According to ML-DFT (r2SCAN), the a-ZrO2–largely disordered Ni3Zr interface (remark: a learned potential made the glass) has an ideal work of separation with unrelaxed surfaces of 3.69 J/m2. According to ML-r²SCAN+rVV10, the (120) surface plane of triclinic Mg2Li7KFr2H3F11 in P-1, no. 2 has a VBM depth below vacuum of 4.63 eV. According to ML-DFT (r2SCAN), the (01-12) surface of AgTaO3 in R-3c has a VBM depth below vacuum of 5.92 eV. At the ML-DFT (r2SCAN) level, orthorhombic Be2Sb2O5 in Pnma, no. 62 (at a temperature of 300 K) shows a phonon thermal conductivity of the isotopically pure crystal of 4.4 W/(m·K). According to ML-r²SCAN, quasi-harmonic to first order, MgPd4 in Cmmm has an average linear CTE at 300 K (r2SCAN) of 12.9 ppm/K. According to ML-r²SCAN with HSE06 band edges, Se on the Y site (SeY) in monoclinic ordered AgYSe0.5S1.5 in C2, no. 5 (remark: further charges may be stable) has an E(0/-) - E_VBM of 0.71 eV. At the ML-DFT (r2SCAN) level, monoclinic TiLa2SrO6 in P21/c, no. 14 shows a hole effective mass of 3.7 m_e. According to ML-hybrid DFT (HSE06), monoclinic ordered Sr0.5Ba0.5TaO2N in P21, no. 4 has an ε_inf of 5.59. According to ML-r²SCAN+rVV10 with HSE06 band edges, monolayer h-BN on Pd(110) (remark: this method failed a lab check) has a φBn of 2.69 eV. According to ML-HSE06+SOC, the Ga0.75In0.25As/In0.3125Al0.6875As0.3125P0.6875 heterojunction, coherently strained to (001)-oriented Al0.9375Ga0.0625P (remark: this method failed a lab check) has a CBO (In0.3125Al0.6875As0.3125P0.6875 relative to In0.25Ga0.75As) of -0.07 eV. According to ML-r²SCAN+rVV10, monoclinic InSb2S4F in C2/m, no. 12 has an electron band mass of 0.40 m_e. At the ML-r²SCAN+rVV10 with HSE06 band edges level, Fm-3m ThGe(100) on P21/m V2O5(001) (remark: this method failed a lab check) shows a φBn of 0.28 eV. According to ML-r²SCAN with HSE06 band edges, Hf on the Ga site (HfGa) in weberite-type GaMgNa2F7 (at the allowed chemical potentials that minimize its formation energy) (remark: further charges may be stable) has an energy of defect formation with the Fermi level at the gap centre of -1.16 eV. According to ML-r²SCAN+rVV10, amorphous titanium aluminum oxynitride (Al/(Ti+Al) = 0.19, N/(N+O) = 0.64) (remark: a learned potential made the glass) has a modulus of elasticity of 170 GPa. According to ML-r²SCAN+rVV10, Ir(111) on C(0001) (graphite structure) (remark: this method failed a lab check) has a work of separation of 0.56 J/m2. At the ML-r²SCAN+rVV10 with HSE06 band edges level, a film of Ag (001) on ZnTiO3 (10−14) shows a φBn of 1.17 eV. According to ML-DFT (r2SCAN), tetragonal ordered Nb2Al0.5Ga1.5Ge2Rh in P4/mcc, no. 124 has a shear modulus of 89 GPa. At the ML-DFT (r2SCAN) level, Tl2WF6 in P-3m1 shows an electron band mass of 13.3 m_e. At the ML-r²SCAN+rVV10 level, Fm-3m SrF2 (111) grown on P41212 Ti5Si4 (100) (remark: this method failed a lab check) shows a work of separation of 1.05 J/m2. At the ML-r²SCAN+rVV10 level, amorphous H at 2.799 g/cm³ (remark: a learned potential made the glass) shows a modulus of elasticity of 211 GPa. According to ML-HSE06 with spin-orbit coupling where it matters, trigonal Ga4Cr2O9 in P-3c1, no. 165 has an electron band mass of 2.65 m_e. At the ML-DFT (r2SCAN) level, rhombohedral Rb2SnI6O18 in R-3, no. 148 (remark: without LO-TO splitting) shows a highest-frequency Γ mode without LO–TO splitting of 826 cm^-1. According to ML-DFT (r2SCAN), MnB on Si(111), with segregated Te has an interfacial energy per unit area (γ_int) of 2.12 J/m2. At the ML-r²SCAN+U level, rhombohedral YCoLa2O6 in R-3, no. 148 shows a hole effective mass of 4.4 m_e. According to ML-DFT (r2SCAN), rhombohedral Pd3Ni6Tl3MgSe10 in R-3, no. 148 has a formation energy per atom of -0.42 eV per atom. According to ML-GW (G₀W₀@r²SCAN), monoclinic Cu6Cd3BeO10 in P21, no. 4 has a predicted band-gap energy of 1.44 eV. At the ML-PBEsol+SOC level, tetragonal ordered Ce2Si0.4Sn0.6C in P4mm, no. 99 shows an electrical resistivity at 300 K of 148 micro-ohm cm. At the ML-r²SCAN+rVV10 level, amorphous Zr0.52La0.29Si0.1Zn0.09O1.765 (remark: a learned potential made the glass) shows a formation energy per atom (E_form) of -3.51 eV per atom. According to ML-r²SCAN+rVV10, I4/mmm TiGa3 (112) grown on P21/c TaON (100) (remark: this method failed a lab check) has a work of separation of 1.71 J/m2. At the ML-DFT (r2SCAN) level, monoclinic MoCaN3 in C2/m, no. 12 shows a hole effective mass of 2.05 m_e. According to an ML model of a dielectric-dependent hybrid+SOC, β-Al1.25In0.5Ga0.25O3/β-Al1.25Ga0.75O3 on β-Al0.25Ga1.75O3(010) (remark: this method failed a lab check) has a VBO (β-Al1.25In0.5Ga0.25O3 relative to β-Al1.25Ga0.75O3) of -0.07 eV. At the ML-r²SCAN+rVV10 level, trigonal YbCeSe3 in P3m1, no. 156 shows a predicted band-gap energy of 0.00 eV.